## cubic Mn1 Ni3 (Pm-3m, #221), diffusion of interstitial nickel, path: the easiest
ML-r2SCAN on a learned potential's paths results
migration energy: 0.28 eV

## tetragonal ordered Mg0.5Cd0.5Se (P-4m2, #115), diffusion of interstitial selenium, path: the easiest
ML-r2SCAN+rVV10 on a learned potential's paths results
migration energy: 0.38 eV

## tetragonal zinc fluoride (P42/mnm, #136), diffusion of interstitial fluorine, ion charge: -1, path: the easiest
ML-HSE06 on a learned potential's paths results
migration energy: 0.05 eV

## tetragonal Cl6 F1 Li4 Mn1 (I-4m2, #119), diffusion of interstitial fluorine, ion charge: -1, path: the easiest
ML-HSE06 on a learned potential's paths results
migration energy: 0.33 eV

## tetragonal Pb2 Pd1 (I4/mcm, #140), palladium vacancy hopping, path: the easiest
ML-r2SCAN on a learned potential's paths results
migration energy: 0.78 eV

## cubic Ir1 Nb6 Sn1 (Pm-3, #200), iridium vacancy hopping, path: the easiest
ML-r2SCAN on a learned potential's paths results
migration energy: 2.90 eV

## rhombohedral N6 Th3 U1 (R-3, #148), diffusion of interstitial uranium, ion charge: 2, path: the easiest
ML-HSE06 on a learned potential's paths results
migration energy: 1.64 eV

## cubic ordered ZnSe0.75S0.25 (P-43m, #215), diffusion of interstitial sulfur, path: the easiest
ML-HSE06 on a learned potential's paths results
migration energy: 0.59 eV

## rhombohedral B6 Mg1 O18 Sn1 Sr6 (R-3, #148), strontium vacancy hopping, ion charge: 1, path: the easiest
ML-HSE06 on a learned potential's paths results
migration energy: 1.54 eV

## orthorhombic Ge1 N6 Sr7 (Pbcn, #60), nitrogen vacancy hopping, ion charge: 2, path: the easiest
ML-r2SCAN on a learned potential's paths results
migration energy: 1.52 eV

## triclinic O4 Pb1 Ti1 (P-1, #2), oxygen vacancy hopping, ion charge: -2, path: the easiest
ML-HSE06 on a learned potential's paths results
migration energy: 0.74 eV

## CrTa2O5N (Cm), Cr migration by the vacancy mechanism, charge: 2, path: the easiest
ML-r2SCAN+U on a learned potential's paths results
migration energy: 3.40 eV

## Co2InAlO6 (P-1), In migration by the vacancy mechanism, charge: 2, path: the easiest
ML-r2SCAN+U on a learned potential's paths results
migration energy: 2.11 eV

## NiO2 (P-3m1), O migration by the vacancy mechanism, charge: -2, path: the easiest
ML-r2SCAN+U+rVV10 on a learned potential's paths results
migration energy: 2.61 eV

## C2H3KN8O2 (P-1), N migration by the vacancy mechanism, charge: 2, path: the easiest
ML-HSE06 on a learned potential's paths results
migration energy: 0.94 eV

## tetragonal Ba2 Rh1 Zn4 (I4/mmm, #139), diffusion of interstitial barium, path: the easiest
ML-r2SCAN on a learned potential's paths results
migration energy: 0.45 eV

## orthorhombic Ag1 Co1 Cs2 F6 (Immm, #71), fluorine vacancy hopping, ion charge: -1, path: the easiest
ML-r2SCAN+U+rVV10 on a learned potential's paths results
migration energy: 0.40 eV

## rhombohedral ordered Cd0.5Hg0.5Se (R3m, #160), diffusion of interstitial selenium, path: the easiest
ML-HSE06 on a learned potential's paths results
migration energy: 0.21 eV

## hexagonal bismuth nitride (P63mc, #186), bismuth vacancy hopping, ion charge: 3, path: the easiest
ML-r2SCAN on a learned potential's paths results
migration energy: 1.00 eV

## CoCu7 (Fm-3m), Cu migration by the vacancy mechanism, path: the easiest
ML-r2SCAN on a learned potential's paths results
migration energy: 0.78 eV

## triclinic tin diselenide (P-1, #2), selenium vacancy hopping, path: the easiest
ML-r2SCAN+rVV10 on a learned potential's paths results
migration energy: 0.94 eV

## cubic Cu6 Mn1 O8 (Fm-3m, #225), oxygen vacancy hopping, ion charge: -2, path: the easiest
ML-HSE06 on a learned potential's paths results
migration energy: 1.13 eV

## Na5V2N5 (C2/m), V migration by the vacancy mechanism, charge: 2, path: the easiest
ML-HSE06 on a learned potential's paths results
migration energy: 1.92 eV

## hexagonal hafnium diboride (P6222, #180), diffusion of interstitial boron, path: the easiest
ML-r2SCAN on a learned potential's paths results
migration energy: 0.40 eV

## triclinic C5H10BrN3O (P-1, #2), carbon vacancy hopping, ion charge: 2, path: the easiest
ML-r2SCAN on a learned potential's paths results
migration energy: 0.95 eV

## hexagonal niobium nitride (P-6m2, #187), nitrogen vacancy hopping, path: the easiest
ML-r2SCAN on a learned potential's paths results
migration energy: 3.89 eV

## tetragonal B20 La2 Pd1 Rh1 Y2 (I4/mmm, #139), diffusion of interstitial boron, path: the easiest
ML-r2SCAN on a learned potential's paths results
migration energy: 0.84 eV

## cubic indium nitride, nitrogen vacancy hopping, ion charge: -3, path: the easiest
ML-HSE06 on a learned potential's paths results
migration energy: 1.97 eV

## orthorhombic As1 Ni1 Rb2 (Cmcm, #63), diffusion of interstitial nickel, ion charge: 1, path: the easiest
ML-HSE06 on a learned potential's paths results
migration energy: 0.64 eV

## ZnS (Fm-3m), Zn migration by the interstitial mechanism, charge: 2, path: the easiest
ML-HSE06 on a learned potential's paths results
migration energy: 0.45 eV

## cubic Au4 Bi1 Sb3 (Pm-3m, #221), gold vacancy hopping, path: the easiest
ML-r2SCAN on a learned potential's paths results
migration energy: 0.65 eV

## hexagonal ruthenium monosilicide (P-6m2, #187), diffusion of interstitial silicon, path: the easiest
ML-r2SCAN on a learned potential's paths results
migration energy: 0.83 eV